# ML estimates for real and hypothetical materials (not calculations)

[ML-hybrid DFT (HSE06)] V₆SbP₅O₂₁ [I4̄2m]: predicted band gap = 2.5 eV
[ML-hybrid DFT (HSE06)] AgHgSI [R3m]: predicted band gap = 1.1 eV
[ML-hybrid DFT (HSE06)] NdScTeO₆ [P3̄1c] (remark: 4f levels left out): predicted band gap = 5.3 eV
[ML-hybrid DFT (HSE06)] CaMg3Zn12Se16 [I-4m2]: predicted band gap = 2.5 eV
[ML-hybrid DFT (HSE06)] NiCu₂Te₃ [P2₁/m]: predicted band gap = 0.0 eV
[ML-hybrid DFT (HSE06)] TmNb₃(AsO₄)₆ [R3] (remark: 4f levels left out): predicted band gap = 4.9 eV
[ML-hybrid DFT (HSE06)] CrLaF₆ [P2₁/c]: predicted band gap = 5.9 eV
[ML-hybrid DFT (HSE06)] TmV3O9 [C2/c] (remark: 4f levels left out): predicted band gap = 4.2 eV
[ML-hybrid DFT (HSE06)] Li4Al3Ti3Nb5O25 [Cm]: predicted band gap = 4.0 eV
[ML-hybrid DFT (HSE06)] TaP4S6Br5 [P-1]: predicted band gap = 2.6 eV
[ML-hybrid DFT (HSE06)] Rb₂BaTe₂ [Ibam]: predicted band gap = 2.8 eV
[ML-hybrid DFT (HSE06)] Si₁₅P₁₁ [P2/m]: predicted band gap = 1.3 eV